Pmmn CuTe(001) on C2/c VS4(11-1); ML-r2SCAN+rVV10 (remark: this method failed a lab check); ideal work of separation (W_sep): 0.24 J m⁻²
amorphous Hf33.4Ga5O36.4N25.3; ML-r2SCAN+rVV10 (remark: a learned potential made the glass); formation energy per atom: -2.71 eV atom⁻¹
amorphous Si18.4La12.8Al8.8O41.4N18.6; ML-r²SCAN (remark: a learned potential made the glass); formation energy per atom: -2.63 eV atom⁻¹
Be2CdS3 (Fdd2); ML-r2SCAN+rVV10; mean κ_lat at 300 K with no phonon–isotope scattering (r2SCAN phonon BTE): 9.0 W/mK
amorphous Si-Y-Al-O (cation ratio Si:Y:Al = 49:27:24); ML-r²SCAN (remark: a learned potential made the glass); static dielectric constant: 8.3
amorphous cobalt-zinc (91 at.% Co and 9 at.% Zn); ML-r²SCAN (remark: a learned potential made the glass); density: 8.79 g/cm3
ScPd5 (P6/mmm), (11-21) surface; ML-r²SCAN; surface energy per unit area: 1.45 J m⁻²
MgH2 (P63/mmc); ML-r²SCAN; ΔEf: -0.16 eV atom⁻¹
NiFeVSi(100) surface (F-43m); ML-r²SCAN; work function Φ: 4.35 eV
VP/SiGe(001) Schottky junction; ML-r2SCAN with HSE06 band edges (remark: this method failed a lab check); n-type Schottky barrier height: 0.74 eV
Al4Sb2Ir3Rh3 (P-6m2); ML-r²SCAN; shear modulus: 77 GPa
Bi2TeS2 (C2/m); ML-r2SCAN+rVV10; estimated VBM–CBM gap: 1.02 eV
amorphous B0.6Zn0.4O0.79N0.34 on monolayer WSe2; ML-r2SCAN with hybrid band edges (remark: a learned potential made the glass; this method failed a lab check); electron injection barrier: 1.45 eV
LiMg10In4Si4Rh (P4/nmm); ML-r²SCAN; Drude plasma energy ħΩ_p: 4.40 eV
TlGa9(OH)10F20 (P-1); ML-HSE06; estimated VBM–CBM gap: 4.57 eV
KLuGeS4 (P21); ML-r2SCAN+rVV10; ΔEf: -1.46 eV atom⁻¹
Ca2V2FeTe2O12 (P-1), at 300 K; ML-r2SCAN+U; isotopically pure κph: 2.74 W/mK
single-layer MoSSe (S side down) contacted by NbSe2; ML-r2SCAN+rVV10 with HSE06 band edges (remark: this method failed a lab check); n-type Schottky barrier height: 1.18 eV
Mg5Hf5YCa12Sr (Pm); ML-r²SCAN; ΔEf: 0.08 eV atom⁻¹
Pt5Ga3/CdTe(110) Schottky junction; ML-r²SCAN; interface energy per unit area: 0.75 J m⁻²
ScNbO4 (Cmmm); ML-r²SCAN; bulk modulus K: 206 GPa
W2C(101) (ζ-Fe2N structure)–RuAl(110) interface; ML-r2SCAN+rVV10 (remark: this method failed a lab check); separation work: 4.19 J m⁻²
Si6Pt9Se20S10 (P21/m); ML-r2SCAN+rVV10; hole mass: 1.54 m₀
BeCaLi2Na2F8 (Pnma); ML-r²SCAN (remark: without LO-TO splitting); top zone-centre optical mode: 840 cm⁻¹
HfVP3O12(11-26) surface (R-3), from the bulk band edges; ML-r²SCAN; ionisation energy: 9.07 eV
GaAu3Ag4(111) surface (P4/mmm); ML-r²SCAN; surface energy per unit area: 0.88 J m⁻²
Sr2GeS4(10-1) surface (P21/m); ML-r²SCAN; ionisation energy: 4.69 eV
tetragonal HfO2(100)/SrGa4O7(100); ML-r2SCAN+rVV10 (remark: this method failed a lab check); ideal work of separation (W_sep): 2.30 J m⁻²
TaV on amorphous SiO2; ML-r²SCAN (remark: a learned potential made the glass; this method failed a lab check); eWF: 4.01 eV
C18H14Cl4MgN4O10 (P-1); ML-r2SCAN+rVV10; hole mass: 11.9 m₀
Ti2Mn3Co3 (Immm); ML-r²SCAN; bulk modulus K: 148 GPa
SrCaGe(100) with a cubic NbN(100) overlayer; ML-r2SCAN+rVV10 with HSE06 band edges (remark: this method failed a lab check); n-type Schottky barrier height: 0.60 eV